{"compound": "hafnium carbide/In2AsP(110)", "method": "ML-r²SCAN", "energy per unit interface area [J/m^2]": 0.7}
{"compound": "ScGa on c-BN(001)", "method": "ML-r²SCAN", "energy per unit interface area [J/m^2]": 2.1}
{"compound": "La5Si3/diamond(100)", "method": "ML-r²SCAN", "energy per unit interface area [J/m^2]": 3.4}
{"compound": "Zr5Ge3 on GaAs(110)", "method": "ML-r²SCAN", "energy per unit interface area [J/m^2]": 0.3}
{"compound": "HfSi2 on InAlAs2(001)", "method": "ML-r²SCAN", "energy per unit interface area [J/m^2]": 0.1}
{"compound": "PdSn3/aluminum arsenide (110)", "method": "ML-r²SCAN", "energy per unit interface area [J/m^2]": 0.8}
{"compound": "platinum monobismuthide/diamond(110)", "method": "ML-r²SCAN", "energy per unit interface area [J/m^2]": 4.5}
{"compound": "bismuth/boron arsenide (110)", "method": "ML-r²SCAN", "energy per unit interface area [J/m^2]": 1.1}